amorphous aluminum silicon yttrium boron oxynitride (Si/(Al+Si+Y+B) = 0.28, Y/(Al+Si+Y+B) = 0.12, B/(Al+Si+Y+B) = 0.1, N/(N+O) = 0.07); ML-r²SCAN+rVV10 (remark: a learned potential made the glass); modulus of elasticity: 110 GPa